Approximate values from a learned model for possibly hypothetical materials:

When the (130) surface of Li4Pt [I4/m] is calculated with ML-r²SCAN, the adsorption energy of H2O by r2SCAN is -0.8 eV.
We ran ML-r²SCAN on orthorhombic Sc3Ag4Ge4 [#71] and found that its plasma frequency is 2.9 eV.
We ran ML-r²SCAN with HSE06's shift on amorphous Si64Ta36 oxynitride with 17% N (remark: a learned potential made the glass; this method failed a lab check) and found that its estimated Tauc gap is 4.1 eV.
We ran ML-r²SCAN+rVV10 on Al–As–Se glass (62 at.% Al, 31 at.% As and 7 at.% Se) (remark: a learned potential made the glass) and found that its density is 3.8 g/cm³.
We ran ML-r²SCAN on the (10-10) surface of Al2In4RuRh2 [P63mc] and found that its surface energy is 1.1 J/m².
When cubic Ta4Ga2N [#227] is calculated with ML-r²SCAN, the bulk modulus is 227 GPa.
We ran ML-r²SCAN on a dilute Al solute in Cr [Im-3m] and found that its heat of solution from its element is -0.4 eV.
We ran ML-r²SCAN+rVV10 on an Au(111) coating on Ti-ended 211 MAX-type Ti2GaC(0001) (remark: this method failed a lab check) and found that its work of separation is 4.3 J/m².
We ran an ML model of the study of a defect (r²SCAN, against HSE06's band edges) on Ge on As's site in BeAlAsTe [Pca21] (remark: further charges may be stable) and found that its defect's formation energy in mid-gap, under the growth that favours it is 0.4 eV.
When a (010) slab of orthorhombic nickel disulfide [#58] (from the bulk band edges) is calculated with ML-HSE06, the ionization energy is 5.8 eV.
When the (100) surface of CaTiO3 [I41/a] is calculated with ML-RPBE, the adsorption energy of CO by RPBE is -0.3 eV.
When Cu on Rh's site in Rh3CuGeS7 [P63] is calculated with ML-HSE06 (remark: further charges may be stable), the transition level above valence band (0/-1) is 0.3 eV.
When amorphous Bi42Ba32Se26 is calculated with ML-r²SCAN with HSE06's shift (remark: a learned potential made the glass; this method failed a lab check), the estimated Tauc gap is 1.3 eV.
We ran ML-HSE06 on a (101) slab of tetragonal bismuth oxysulfide [#139] (from the bulk band edges) and found that its ionization energy is 4.8 eV.
We ran ML-r²SCAN+rVV10 on the HfSiSe4 bilayer (remark: this method failed a lab check) and found that its work of separation is 0.29 J/m².
We ran ML-r²SCAN on hexagonal Ti3Re2AlB4 [#194] and found that its phonon-limited resistivity at 300 K is 37 μΩ cm.